Output of a DFT surrogate for known or invented materials.

MgAu contact on ZnO(0001) by ML-r2SCAN with HSE06 band edges (remark: this method failed a lab check) -> n-type barrier height -0.36 eV
crystalline NiW on amorphous ZrO2 by ML-r²SCAN (remark: a learned potential made the glass) -> unrelaxed work of separation 3.09 J/m^2
Ir(111) deposited on MnP-structured NiSi(011) by ML-r2SCAN+rVV10 (remark: this method failed a lab check) -> interfacial work of separation 4.06 J/m^2
junction between CaZr₀.₂₅Sn₀.₇₅O₃ and BaZr₀.₂₅Ti₀.₇₅O₃, pseudomorphic on SrZrO₃(001) by an ML model of a dielectric-dependent hybrid + spin-orbit coupling (remark: this method failed a lab check) -> CBM of the second layer relative to the first layer -1.13 eV
double perovskite Sr₂InTaO₆ by ML-r²SCAN -> ion-clamped dielectric constant 4.09
SiSe₂ (#14), substitutional As impurity at the Si site (As_Si) by ML-HSE (remark: further charges may be stable) -> (0/−) level relative to the valence band maximum 1.69 eV
Cu7Ag2BiSCl10 (P2/c) by ML-r²SCAN -> r2SCAN electronic dielectric constant 5.37
Sc2Cu15Pt4Au6 (Amm2) by ML-r²SCAN -> shear modulus μ 47.3 GPa
Mn₅Co₃Sn₂Pb₁₀O₃₀ (#1) by ML-r2SCAN+U -> bulk elastic modulus 96 GPa
Sr₂FeGdO₆ (#225) by ML-r2SCAN+U (remark: without LO-TO splitting) -> maximum zone-center phonon frequency (no LO-TO splitting) 752 cm⁻¹
Ba₃Mg₂Cu₂As₄ (#164), vacancy on the Ba sublattice (V_Ba) by ML-r2SCAN with HSE06 band edges (remark: further charges may be stable) -> (0/−) level relative to the valence band maximum 0.00 eV
monolayer α-In₂Se₃ (tetrahedral In down) on a Td-MoTe₂ electrode by ML-r2SCAN+rVV10 with HSE06 band edges (remark: this method failed a lab check) -> n-type barrier height 0.81 eV